Estimated by a model fitted to DFT

crystal & functional & remark & interfacial work of separation [J/m2] \\
\hline
P63/mmc Ta4AlC3(0001) on Pmmn Cu3Ge(100) & ML-estimated r²SCAN+rVV10 & - & 4 \\
TiSb$_{2}$(110) [I4/mcm]/V$_{3}$Si(100) [Pm$\bar{3}$n] interface & ML-estimated r²SCAN+rVV10 & - & 2.7 \\
Sn$_{2}$S$_{3}$(001) [Pnma]/PbCl$_{2}$(001) [Pnma] interface & ML-estimated r²SCAN+rVV10 & - & 0.3 \\
CuS(0001) [P6$_{3}$/mmc]/CaMoO$_{4}$(112) [I4$_{1}$/a] interface & ML-estimated r²SCAN+rVV10 & this method failed a lab check: work of separation & 0.6 \\
ThTe(110) [Pm$\bar{3}$m]/LaRh$_{2}$(110) [Fd$\bar{3}$m] interface & ML-estimated r²SCAN+rVV10 & - & 3.2 \\
R-3m Pt2Te3(0001) on Pn-3m SiC2N4(100) & ML-estimated r²SCAN+rVV10 & this method failed a lab check: work of separation & 0.3 \\
Co(0001)/Ta$_{2}$C(01$\bar{1}$1) & ML-estimated r²SCAN+rVV10 & this method has passed no lab check, and failed one on pairs that react & 4.1 \\
TiAlN$_{2}$(001) [P4/mmm] [rock salt (100)]/GaSb(110) [F$\bar{4}$3m] interface & ML-estimated r²SCAN+rVV10 & this method failed a lab check: work of separation & 1.2 \\
I4/mmm Gd2BiO2(101) on P6/mmm ZrB2(11-20) & ML-estimated r²SCAN+rVV10 & - & 1.8 \\
P4/mcc TaTe4(110) on C2/m MgV2O6(10-1) & ML-estimated r²SCAN+rVV10 & this method failed a lab check: work of separation & 0.3 \\
Fm-3m NbC(100) on P-4m2 InGaP2(001) [zincblende (100)] & ML-estimated r²SCAN+rVV10 & this method failed a lab check: work of separation & 0.9 \\
Pnma YScO3(001) on P212121 BaSiO3(001) & ML-estimated r²SCAN+rVV10 & - & 1.2 \\
Ti$_{2}$N(210) [P4$_{2}$/mnm]/ThP(100) [Fm$\bar{3}$m] interface & ML-estimated r²SCAN+rVV10 & - & 2.3 \\
Im-3m Li(100) on C2/m Y2Si2O7(110) & ML-estimated r²SCAN+rVV10 & this method failed a lab check: work of separation & 1.1 \\
W(100) [Im$\bar{3}$m]/Ni$_{3}$C(10$\bar{1}$4) [R$\bar{3}$c] interface & ML-estimated r²SCAN+rVV10 & - & 5.6 \\
CuCl(110) [F$\bar{4}$3m]/CdS(110) [F$\bar{4}$3m] interface & ML-estimated r²SCAN+rVV10 & - & 0.4 \\
CaTi$_{2}$O$_{4}$(001) [Cmcm]/PdCu$_{3}$(110) [Pm$\bar{3}$m] interface & ML-estimated r²SCAN+rVV10 & - & 1.7 \\
NbSi$_{2}$(0001) [P6$_{2}$22]/NdHg(111) [Pm$\bar{3}$m] interface & ML-estimated r²SCAN+rVV10 & - & 2.5 \\
Fm-3m Ir(111) on I4/mmm MoSi2(001) & ML-estimated r²SCAN+rVV10 & - & 4.7 \\
ZrSi$_{2}$(010) [Cmcm]/NbIr$_{3}$(100) [Pm$\bar{3}$m] interface & ML-estimated r²SCAN+rVV10 & - & 5.6 \\
Sn(100)/PbWO$_{4}$(001) & ML-estimated r²SCAN+rVV10 & this method failed a lab check: a work of adhesion's change between two substrates & 0.4 \\
HfN(100) [Fm$\bar{3}$m]/W$_{2}$C(111) [Pbcn] interface & ML-estimated r²SCAN+rVV10 & - & 3.4 \\
LaH$_{2}$(111) [Fm$\bar{3}$m]/RuO$_{2}$(110) [P4$_{2}$/mnm] interface & ML-estimated r²SCAN+rVV10 & - & 4.2 \\
Fd-3m MgCu2(100) on Fm-3m Au(111) & ML-estimated r²SCAN+rVV10 & - & 2.8 \\
NbTe$_{4}$(100) [P4/mcc]/CdZnTe$_{2}$(100) [P$\bar{4}$m2] [zincblende (110)] interface & ML-estimated r²SCAN+rVV10 & this method failed a lab check: work of separation & 0.3 \\
NiAs(10$\bar{1}$0) [P6$_{3}$/mmc]/YRh$_{2}$(110) [Fd$\bar{3}$m] interface & ML-estimated r²SCAN+rVV10 & - & 2.9 \\
P6/mmm YbSi2(10-11) on I4/m Hf5Te4(110) & ML-estimated r²SCAN+rVV10 & - & 1.1 \\
HfRu(110) [Pm$\bar{3}$m]/AgScSe$_{2}$(10$\bar{1}$4) [P$\bar{3}$m1] interface & ML-estimated r²SCAN+rVV10 & this method failed a lab check: work of separation & 2.2 \\
ScRh$_{3}$(100) [Pm$\bar{3}$m]/CdCl$_{2}$(0001) [R$\bar{3}$m] interface & ML-estimated r²SCAN+rVV10 & this method failed a lab check: work of separation & 0.6 \\
MgAl$_{2}$C$_{2}$(0001) [P$\bar{3}$m1]/BaPdS$_{2}$(010) [Cmcm] interface & ML-estimated r²SCAN+rVV10 & - & 0.9 \\
Ce(111) on Ta-ended TaN(0001) (tungsten carbide structure) & ML-estimated r²SCAN+rVV10 & this method has passed no lab check, and failed one on pairs that react & 3.6 \\
HfRu(110) [Pm$\bar{3}$m]/IrO$_{2}$(110) [P4$_{2}$/mnm] interface & ML-estimated r²SCAN+rVV10 & - & 4.6 \\